Estimates, from a fitted model

Columns: ML-estimated thermal conductivity [W/(m K)]; ML-estimated formation enthalpy per atom [eV/atom]; ML-estimated atomic volume [Å³]; ML-estimated bulk modulus [gigapascals]; ML-estimated shear modulus [GPa]
Cu<sub>3</sub>SnP<sub>7</sub>: 3.26 -0.16 17.9 79 48.7
AlGd3O6: 3.06 -3.74 13.6 145 67
EuZn<sub>2</sub>Bi<sub>2</sub>: 2.30 -0.47 28 40.3 19.3
BaSbPb2S3F5: 0.62 -1.99 21 33.6 17.7
Tl3SbO3 [R3m]: 0.82 -0.96 21 24.8 9.7
KY(MoO<sub>4</sub>)<sub>2</sub>: 3.06 -2.54 14.6 61 25.7
SnTe<sub>3</sub>Pd<sub>2</sub>Se<sub>2</sub>O<sub>10</sub>: 1.75 -1.03 15.9 39.7 22.9
Al<sub>0.2</sub>In<sub>0.8</sub>As: 6.8 -0.36 27 62 30.9
Ag<sub>3</sub>GeP<sub>7</sub>: 1.56 -0.09 19.4 69 36.7
SrBe<sub>2</sub>As<sub>2</sub>: 8.7 -0.74 18.9 69 49.4
Na<sub>2</sub>SnTe<sub>3</sub>: 0.61 -0.66 32 18.0 7.7
CaCd<sub>2</sub>N<sub>2</sub>: 7.2 -0.33 15.0 106 59
Ba3Co3PdO7: 2.25 -1.99 14.9 94 38.0
AgNdS<sub>2</sub>: 1.01 -1.54 22 66 27.4
Sr5Al2As6: 1.29 -1.13 28 48.3 28.4
Sr<sub>0.6</sub>Ca<sub>0.4</sub>F<sub>2</sub>: 3.95 -4.23 15.1 72 36.3
Cu<sub>3</sub>NbS<sub>3.85</sub>Se<sub>0.15</sub>: 3.62 -0.71 20 43.4 25.5
K3In4AgS8: 1.11 -0.97 27 28.6 13.6
BaN: 1.80 -0.64 25 32.2 17.3
CuBiSeN: 1.94 0.05 19.1 74 24.3
Sr<sub>10</sub>Sn<sub>4</sub>BP<sub>13</sub>: 1.30 -0.91 27 48.5 27.1
ordered Cs<sub>0.5</sub>Li<sub>0.5</sub>I: 0.57 -1.61 39 13.5 7.1
KAg₂PrSe₃: 0.66 -1.19 26 39.1 19.0
Nd<sub>0.1</sub>Zr<sub>1.9</sub>Sb: 4.67 -0.83 23 103 53
NdKSe<sub>4</sub>Mo: 1.18 -1.30 28 27.5 14.3
GdBiO<sub>3</sub>: 1.47 -2.51 15.6 86 42.9
CuAlTe: 15.7 -0.28 22 37.9 20.0
Tb<sub>3</sub>Al<sub>5</sub>S<sub>12</sub> [Ia-3d]: 2.72 -1.76 20 78 40.0
LaAgSn: 2.07 -0.64 26 62 34.3
Ag<sub>4</sub>SO [P4mm]: 0.59 -0.19 17.3 66 15.0
KSi0.04I0.96: 1.52 -1.62 44 12.0 5.9